Neural-network predictions for possibly hypothetical materials (not calculations).

[ML-r2SCAN+rVV10] Pm-3m TlBr(110) on Cmce P(010) (remark: this method failed a lab check): interface separation energy = 0.31 J m-2
[ML-r2SCAN+rVV10] trigonal TiTe2(0001) deposited on hexagonal Mg(0001) (remark: this method failed a lab check): interface separation energy = 0.75 J m-2
[ML-r2SCAN+rVV10] cubic ZnS(110) deposited on matlockite-type NdOCl(001) (remark: this method failed a lab check): interface separation energy = 0.28 J m-2
[ML-r2SCAN+rVV10] tetragonal Ti5Se4(100) deposited on orthorhombic BaAu2P4(001) (remark: this method failed a lab check): interface separation energy = 0.87 J m-2
[ML-r2SCAN+rVV10] tetragonal Nb5Si3(100) deposited on B2 NdCd(100) (remark: this method failed a lab check): interface separation energy = 2.95 J m-2
[ML-r2SCAN+rVV10] tetragonal Sn(110) deposited on cubic SrS(100) (remark: this method failed a lab check): interface separation energy = 0.47 J m-2
[ML-r2SCAN+rVV10] cubic TiN(100) deposited on tetragonal ZnGeAs2(110) (remark: this method failed a lab check): interface separation energy = 0.94 J m-2
[ML-r2SCAN+rVV10] orthorhombic CsCuO(100) deposited on orthorhombic AlInN2(010) [wurtzite (10-10)] (remark: this method failed a lab check): interface separation energy = 0.97 J m-2